Estimated by a model fitted to DFT

compound  functional  remark  W_sep [J/m2]
tetragonal SrNb₄O₆(001)/L12 ThRh₃(110) junction  estimated r2SCAN+rVV10  -  2.19
bcc Li(100)/orthorhombic ThS₂(011) junction  estimated r2SCAN+rVV10  this method failed a lab check: work of separation  1.37
P63/mmc CuScO2(10-10) on P-3m1 SrMg2As2(0001)  estimated r2SCAN+rVV10  -  0.96
fcc Au(110)/cubic AgSbF₆(110) junction  estimated r2SCAN+rVV10  this method failed a lab check: work of separation  0.72
Imm2 Cu2GeTe3(010) on P-421c Pd4S(110)  estimated r2SCAN+rVV10  -  1.84
cubic TiC(100)/orthorhombic Cu₃Ge(001) junction  estimated r2SCAN+rVV10  -  2.11
hexagonal TiB₂(10-11)/rhombohedral Y₂C(0001) junction  estimated r2SCAN+rVV10  -  2.83
hexagonal VB₂(10-12)/cubic LaMg(110) junction  estimated r2SCAN+rVV10  -  3.22